Estimates for ideal, clean interfaces

Fm-3m Co(111) on Pm-3m LaPd3(110) by ML-r²SCAN+rVV10 => work of separation (WoS) 3.08 J/m²
Fm-3m MgS(100)/Fm-3m Cs2TeBr6(100) stack by ML-r²SCAN+rVV10 => work of separation (WoS) 0.15 J/m²
Pnma GeSe(100)/P63/mmc Al5C3N(0001) stack by ML-r²SCAN+rVV10 => work of separation (WoS) 0.59 J/m²
Fm-3m TaN(100) on R-3c Ni3C(10-14) by ML-r²SCAN+rVV10 => work of separation (WoS) 3.55 J/m²
R-3c LaAlO3(10-11)/P-3m1 HfS2(0001) stack by ML-r²SCAN+rVV10 => work of separation (WoS) 0.29 J/m²